Rough figures, taken from calculations and perturbed at random

| formula | symmetry | case | functional | remark | result |
|---|---|---|---|---|---|
| HfSiO4 | - | F on O moving with a neighbouring V_O [+3], zircon-type | approximate r2SCAN | The guest and the vacancy have formal charges of one sign, so they may repel, and be kept together only by the definition; The r2SCAN search in 324 sites also met a path whose top is at only about 1.7 eV | activation energy for migration (in all three dimensions) 2.26 eV |
| In2O3 | Ia-3 | interstitial Ni diffusion, bixbyite, charge +2, unpaired electrons: 2 | approximate r2SCAN | - | migration barrier (in all three dimensions) 0.87 eV |
| C | - | +2 state of interstitially diffusing Sn, diamond-cubic | approximate HSE06 | r2SCAN's barrier changed by -0.55 eV from the smaller supercell to the larger, so it may not be converged in the cell's size; In r2SCAN a form with the displaced host atom further from the guest, or the host further rearranged, lies up to 0.5 eV below the lowest compact form | migration enthalpy (in all three dimensions) 4.3 eV |
| zinc-blende GaAs | - | diffusing Cu interstitials, q = +1 | approximate r2SCAN | - | rate-limiting migration barrier (in all three dimensions) 0.52 eV |
| La2O3 | P-3m1 | interstitial Hf atom in the +4 charge state, hexagonal | approximate HSE06 | - | migration barrier (within the (0 0 1) plane) 1.8 eV |
| LaAlO3 | - | interstitial As in the +3 charge state, rhombohedral | approximate r2SCAN | At the highest saddle the closed shell isn't the lowest electronic state | migration enthalpy (in all three dimensions) 1.53 eV |
| InGaAs2 | - | P in interstitial configuration, q = +1, ordered zinc-blende | approximate HSE06 | - | activation energy for migration (within the (0 0 1) plane) 1.09 eV |
| AlAs | F-43m | Fe interstitial in the +1 charge state, zinc-blende, unpaired electrons: 3 | approximate r2SCAN | - | migration barrier (in all three dimensions) 0.82 eV |
| Al2O3 | C2/m | interstitial molybdenum diffusion, θ-phase, charge +2, unpaired electrons: 2 | approximate r2SCAN | - | migration barrier (along [0 1 0]) 0.71 eV |